amorphous iron-nickel-boron (75 at.% Fe, 10 at.% Ni and 15 at.% B) was studied in ML-DFT (r2SCAN) (remark: a learned potential made the glass; the modulus is about 15% above a fully relaxed glass's), where its Young modulus equals 160 GPa.

amorphous Ba-doped TeO2 (17 cation % Ba) was studied in ML-r2SCAN+rVV10 (remark: a learned potential made the glass), where its Young modulus equals 38.0 GPa.

amorphous N41H20B25Si14 at 2.708 g/cm³ was studied in ML-r2SCAN+rVV10 (remark: a learned potential made the glass), where its Young modulus equals 253 GPa.

Within ML-DFT (r2SCAN), amorphous iron-hafnium-silicon-nitrogen (52 at.% Fe, 7 at.% Hf, 21 at.% Si and 20 at.% N) (remark: a learned potential made the glass; the modulus is about 15% above a fully relaxed glass's) is found to have a Young modulus of 160 GPa.

Within ML-r2SCAN+rVV10, amorphous (La0.43Al0.42Lu0.15)2O3 (remark: a learned potential made the glass) is found to have a Young modulus of 95 GPa.

Within ML-r2SCAN+rVV10, amorphous In-Si-Ga-Zn-O (cation ratio In:Si:Ga:Zn = 29:28:28:15) (remark: a learned potential made the glass) is found to have a Young modulus of 92 GPa.

Within ML-r2SCAN+rVV10, amorphous Hf-Ti-Al-O (cation ratio Hf:Ti:Al = 70:20:10) (remark: a learned potential made the glass) is found to have a Young modulus of 147 GPa.

Within ML-r2SCAN+rVV10, amorphous (Al0.68Lu0.17La0.15)2O3 (remark: a learned potential made the glass) is found to have a Young modulus of 119 GPa.

amorphous Si77Al17B6 oxide was studied in ML-r2SCAN+rVV10 (remark: a learned potential made the glass), where its Young modulus equals 69 GPa.

Within ML-r2SCAN+rVV10, amorphous germanium-silicon-tellurium (14 at.% Ge, 31 at.% Si and 55 at.% Te) (remark: a learned potential made the glass) is found to have a Young modulus of 23.2 GPa.

amorphous boron-carbon-nitrogen (63 at.% B, 24 at.% C and 13 at.% N, density 3.112 g/cm³) was studied in ML-r2SCAN+rVV10 (remark: a learned potential made the glass), where its Young modulus equals 594 GPa.

Within ML-r2SCAN+rVV10, amorphous Zn49Si36Mg15 oxide (remark: a learned potential made the glass) is found to have a Young modulus of 86 GPa.

Within ML-r2SCAN+rVV10, amorphous Te47La22Nb18Ta13 oxide (remark: a learned potential made the glass) is found to have a Young modulus of 57 GPa.

Within ML-r2SCAN+rVV10, amorphous Ni61Zn39 oxide (remark: a learned potential made the glass) is found to have a Young modulus of 95 GPa.

Within ML-r2SCAN+rVV10, amorphous germanium-arsenic-selenium (22 at.% Ge, 21 at.% As and 57 at.% Se) (remark: a learned potential made the glass) is found to have a Young modulus of 17.4 GPa.

amorphous zirconium-silicon (35 at.% Zr and 65 at.% Si, density 2.428 g/cm³) was studied in ML-r2SCAN+rVV10 (remark: a learned potential made the glass), where its Young modulus equals 132 GPa.

Within ML-r2SCAN+rVV10, amorphous arsenic-selenium-sulfur (18 at.% As, 4 at.% Se and 78 at.% S) (remark: a learned potential made the glass) is found to have a Young modulus of 11.1 GPa.

amorphous Zn-In-Si-O (cation ratio Zn:In:Si = 67:20:13) was studied in ML-r2SCAN+rVV10 (remark: a learned potential made the glass), where its Young modulus equals 92 GPa.

Within ML-DFT (r2SCAN), amorphous iron-cobalt-aluminum-boron (68 at.% Fe, 7 at.% Co, 6 at.% Al and 19 at.% B) (remark: a learned potential made the glass; the modulus is about 15% above a fully relaxed glass's) is found to have a Young modulus of 171 GPa.

Within ML-r2SCAN+rVV10, amorphous La/Nb-doped SiO2 (14 cation % La and 8 cation % Nb) (remark: a learned potential made the glass) is found to have a Young modulus of 62 GPa.

Within ML-r2SCAN+rVV10, amorphous germanium-tellurium-selenium (22 at.% Ge, 69 at.% Te and 9 at.% Se) (remark: a learned potential made the glass) is found to have a Young modulus of 19.0 GPa.

Within ML-DFT (r2SCAN), amorphous Mo45P35Zr20 (remark: a learned potential made the glass; the modulus is about 15% above a fully relaxed glass's) is found to have a Young modulus of 175 GPa.

amorphous molybdenum-boron (47 at.% Mo and 53 at.% B) was studied in ML-DFT (r2SCAN) (remark: a learned potential made the glass; the modulus is about 15% above a fully relaxed glass's), where its Young modulus equals 284 GPa.

Within ML-r2SCAN+rVV10, amorphous germanium-tellurium-selenium (59 at.% Ge, 18 at.% Te and 23 at.% Se) (remark: a learned potential made the glass) is found to have a Young modulus of 38.3 GPa.

amorphous Ti-Mg-Bi-O (cation ratio Ti:Mg:Bi = 52:36:12) was studied in ML-r2SCAN+rVV10 (remark: a learned potential made the glass), where its Young modulus equals 112 GPa.

Within ML-r2SCAN+rVV10, amorphous aluminum-nitrogen (69 at.% Al and 31 at.% N, density 2.836 g/cm³) (remark: a learned potential made the glass) is found to have a Young modulus of 216 GPa.

amorphous Sr-Si-Ta-O (cation ratio Sr:Si:Ta = 59:29:12) was studied in ML-r2SCAN+rVV10 (remark: a learned potential made the glass), where its Young modulus equals 63 GPa.

amorphous La-Si-Te-Al-O (cation ratio La:Si:Te:Al = 67:15:11:7) was studied in ML-r2SCAN+rVV10 (remark: a learned potential made the glass), where its Young modulus equals 74 GPa.

amorphous Hf70Nb23Ge7 oxide was studied in ML-r2SCAN+rVV10 (remark: a learned potential made the glass), where its Young modulus equals 125 GPa.

amorphous Te-Si-Sc-O (cation ratio Te:Si:Sc = 52:35:13) was studied in ML-r2SCAN+rVV10 (remark: a learned potential made the glass), where its Young modulus equals 54 GPa.

Within ML-r2SCAN+rVV10, amorphous germanium-phosphorus-tellurium (26 at.% Ge, 6 at.% P and 68 at.% Te) (remark: a learned potential made the glass) is found to have a Young modulus of 21.1 GPa.

amorphous Hf33Ta33Ti25Si9 oxide was studied in ML-r2SCAN+rVV10 (remark: a learned potential made the glass), where its Young modulus equals 110 GPa.